Learned estimates of DFT results for real and hypothetical materials.

We ran ML-r²SCAN with HSE06 band edges on antisite K on the Np sublattice in cubic potassium gadolinium neptunium oxide K4GdNp3O12 (Im-3m) (defect formation energy minimized over growth conditions) (remark: further charges may be stable) and found that its formation energy with Fermi level in mid gap is 4.06 eV. When a F-on-Se substitution in tetragonal calcium aluminum selenide CaAl2Se4 (I-4) (defect formation energy minimized over growth conditions) is calculated with ML-r²SCAN+rVV10 with HSE06 band edges (remark: further charges may be stable), the formation energy with Fermi level in mid gap is 1.30 eV. We ran ML-r²SCAN with HSE06 band edges on O vacancy in TbNO4 (C2/c) (in the growth that favours it most) (remark: further charges may be stable) and found that its formation energy with Fermi level in mid gap is 1.33 eV. When Br on Te's site in Tl2TeO3 (P21/c) (in the growth that favours it most) is calculated with ML-r²SCAN+rVV10 with HSE06 band edges (remark: further charges may be stable), the formation energy with Fermi level in mid gap is 1.98 eV. When an Al-on-B substitution in orthorhombic BPS4 (boron thiophosphate) (I222) (defect formation energy minimized over growth conditions) is calculated with ML-r²SCAN+rVV10 with HSE06 band edges (remark: further charges may be stable), the formation energy with Fermi level in mid gap is 0.19 eV. When an Al-on-Si substitution in wurtz-stannite CdAg2SiS4 (defect formation energy minimized over growth conditions) is calculated with ML-r²SCAN with HSE06 band edges (remark: further charges may be stable), the formation energy with Fermi level in mid gap is 0.09 eV. We ran an ML model of the study of a defect (r²SCAN+rVV10, against HSE06's band edges) on an O interstitial in monoclinic Ge2Te3S (P21) (remark: further charges may be stable) and found that its defect's formation energy in mid-gap, under the growth that favours it is 1.24 eV. We ran ML-r²SCAN+rVV10 with HSE06 band edges on antisite As on the S sublattice in tetragonal Ga2CuAsS2 (I-4m2) (defect formation energy minimized over growth conditions) (remark: further charges may be stable) and found that its formation energy with Fermi level in mid gap is 0.64 eV.